Estimated by a model fitted to DFT

the hexagonal Cr2AlC(0001)/tetragonal TiAl3(001) interface was studied in ML-r2SCAN+rVV10, where its W_sep equals 4.7 J/m².
Within ML-r2SCAN+rVV10, the cubic GaN(100)/cubic GaSb(100) interface is found to have a W_sep of 3 J/m².
the hexagonal Zn(10-10)/γ′-Cu3Al(021) interface was studied in ML-r2SCAN+rVV10, where its W_sep equals 2.3 J/m².
the hexagonal NbN(10-10)/delafossite PtCoO2(0001) interface was studied in ML-r2SCAN+rVV10, where its W_sep equals 4.2 J/m².
the α-Pt2Si(112)/tetragonal CuGaSe2(103) interface was studied in ML-r2SCAN+rVV10 (remark: this method failed a lab check: work of separation), where its W_sep equals 1.4 J/m².
Im-3m V(110) on C2/m Pt3Si(11-1) was studied in ML-r2SCAN+rVV10, where its W_sep equals 5.3 J/m².
Within ML-r2SCAN+rVV10, the cubic LaZn(100)/orthorhombic PtGe(001) interface is found to have a W_sep of 2.8 J/m².
Within ML-r2SCAN+rVV10, the tetragonal BaTe3(100)/tetragonal Ba4As2O(101) interface is found to have a W_sep of 0.9 J/m².
Within ML-r2SCAN+rVV10, Pm-3m ErMg(100) on Fm-3m ScS(100) is found to have a W_sep of 2 J/m².
the cubic CoSi(111)/hexagonal AlN(0001)B interface was studied in ML-r2SCAN+rVV10 (remark: this method failed a lab check: work of separation), where its W_sep equals 2.9 J/m².
the cubic HoTe(100)/hexagonal Hf(10-11) interface was studied in ML-r2SCAN+rVV10, where its W_sep equals 2 J/m².
Within ML-r2SCAN+rVV10, the hexagonal Tb(0001)/tetragonal Ir3Si(001) interface is found to have a W_sep of 4.9 J/m².